Rough figures, taken from calculations and perturbed at random

Within approximate HSE06 hybrid DFT, the vacancy-tin pair (v(Si)–Sn(Si)) in diamond cubic Si (#227) is found to have a binding energy (positive if they attract) (Sn_Si(0) + v_Si(0) → Sn_Si–v_Si(0)) of 1 eV.